ML-DFT-r2SCAN predicts that glassy Al0.37Sr0.36Si0.27Ox (remark: a learned potential made the glass) has an estimated gap with tail states of 4.13 eV.
ML-DFT-HSE06 gives glassy Ge–Si–Te (5 at.% Ge, 30 at.% Si and 65 at.% Te) (remark: a learned potential made the glass) an estimated gap without tail states of 1.72 eV.
ML-r2SCAN+D3 predicts that amorphous As45Si6S27Te22 (remark: a learned potential made the glass) has an estimated gap without tail states of 1.45 eV.
ML-DFT-HSE06 gives amorphous Si58La42 oxynitride with 40% N (remark: a learned potential made the glass) an estimated gap with tail states of 4.13 eV.
ML-r2SCAN+D3 gives glassy Si–Sb–S (4 at.% Si, 6 at.% Sb and 90 at.% S) (remark: a learned potential made the glass) an estimated gap without tail states of 2.21 eV.
ML-DFT-r2SCAN predicts that amorphous Si80Sc16Al4 oxynitride with 40% N (remark: a learned potential made the glass) has an estimated gap with tail states of 3.10 eV.
ML-DFT-HSE06 gives glassy Ge–Si–Se–S (28 at.% Ge, 18 at.% Si, 11 at.% Se and 43 at.% S) (remark: a learned potential made the glass) an estimated gap without tail states of 2.42 eV.
ML-DFT-HSE06 predicts that amorphous Si76Sr24 oxide (remark: a learned potential made the glass) has an estimated gap with tail states of 5.40 eV.